1. tetragonal Ti₄RuNi₃ (P4/mmm, #123): ML-r2SCAN elastic shear modulus 52 GPa